Surrogate-model predictions

formula	method	remark	result
Pm-3m YbPd(110) on Fm-3m Cu(100)	surrogate r2SCAN+rVV10	-	work of separation (WoS) 2.61 J/m²
SrTe(100) deposited on Ca₂SnO₄(010)	surrogate r2SCAN+rVV10	-	work of separation (WoS) 0.87 J/m²
Os(0001) on a SiO₂(110) (rutile type) substrate	surrogate r2SCAN+rVV10	this method failed a lab check: a work of adhesion's change between two substrates	interfacial cleavage energy 1.05 J/m²
La(001) on a HfO₂(111) (baddeleyite type) substrate	surrogate r2SCAN+rVV10	this method failed a lab check: a work of adhesion's change between two substrates	interfacial cleavage energy 1.4 J/m²
NbIr₃(110) deposited on NbSi₂(10-10)	surrogate r2SCAN+rVV10	-	work of separation (WoS) 6.43 J/m²
I-4 Zr3Te(110) on Pm-3m HfRu(110)	surrogate r2SCAN+rVV10	-	work of separation (WoS) 3.71 J/m²
AgGaSe₂(101) deposited on ZnTe(100)	surrogate r2SCAN+rVV10	-	work of separation (WoS) 0.61 J/m²
TiSi(001) deposited on TiO₂(101) [I4₁/amd]	surrogate r2SCAN+rVV10	this method failed a lab check: work of separation	work of separation (WoS) 1.07 J/m²